A machine-learned model estimated all of the following values to approximate the stated functional; they are not calculations or measurements. Some random noise has been added.

For the film-substrate work of separation (including relaxation, with the impurity remaining on the surface where it is more stable) for an overlayer of Fe (110) on Sn-terminated Zr2SnC (0001) (211 MAX type) with N at a coverage of 0.29 ML at the buried interface (remark: this method has passed no lab check, and failed one on pairs that react), the ML-r²SCAN+rVV10 value is 2.5 J m⁻².
In the case of a film of Bi (0001) on TiSi2 (010) (C49 structure) with Cl at 13.3 atoms per nm² at the interface (remark: this method has passed no lab check, and failed one on pairs that react), the relaxed adhesion energy (work per area to split the interface, minimized over which surface keeps the impurity) from ML-r²SCAN+rVV10 is 0.4 J m⁻².
What does ML-r²SCAN give for the relaxed separation work of the Ni (111)/KTaO3 (110) (cubic perovskite type) interface with 1.1e15 atoms/cm² of S (remark: not checked against measurements)? about 0.1 J m⁻².
Using ML-r²SCAN+rVV10, we find that the interfacial work of separation (both surfaces relaxed, impurity retained by the one that binds it more strongly) for the In (101)/Ni2Si (210) (Co2Si type) junction incorporating 1.2e15 Cl atoms per square centimetre (remark: this method has passed no lab check, and failed one on pairs that react) is 0.9 J m⁻².
At the ML-r²SCAN level, the work of adhesion (energy per area to part the interface into relaxed surfaces, leaving the impurity where the energy is lower) for an interface holding 9.8 N atoms per square nanometre between Ag (111) and Mo-terminated Mo2B (001) (CuAl2 type) (remark: not checked against measurements) is 0.9 J m⁻².
ML-r²SCAN predicts the relaxed work of separation (cost per unit area of detaching the film, with the impurity on the more favourable face) for the V (110)/NiSi2 (110) (fluorite type) interface with 7.3e14 O atoms per square centimetre (remark: not checked against measurements) to be 1.0 J m⁻².
For a system consisting of Sc (0001) in contact with B-terminated HfB2 (0001) (aluminium diboride type) across an interface containing 6.7 atoms/nm² of N (remark: not checked against measurements), the ML-r²SCAN relaxed film-substrate work of separation is about 3.1 J m⁻².
The ML-r²SCAN+rVV10 result for the impurity-modified work of separation of Cu (111) on Ti-terminated TiB2 (0001) (aluminium diboride type) with 7.0e14 atoms/cm² of O trapped beneath the film (remark: this method has passed no lab check, and failed one on pairs that react) is 2.08 J m⁻².
Density functional theory with ML-r²SCAN+rVV10 puts the work of separation for the interface between Cu (111) and NiGe (111) (MnP type) containing H impurities at 9.8e14 cm⁻² (remark: this method has passed no lab check, and failed one on pairs that react) at 1.56 J m⁻².
For Cu3Au (111) on CaF2 (111) (fluorite type) with 1.0e15 atoms/cm² of Zr between them (remark: this method failed a lab check: a work of adhesion's change between two substrates), we find the ML-r²SCAN+rVV10 relaxed separation work to be about 1.40 J m⁻².
The ML-r²SCAN+rVV10 number for the work of separation after relaxation of a layer of NiAl (110) on a substrate of VSi-terminated V3Si (001) (A15 type) with an amount of Si equivalent to 2/3 ML sandwiched between them (remark: this method has passed no lab check, and failed one on pairs that react) is 2.7 J m⁻².
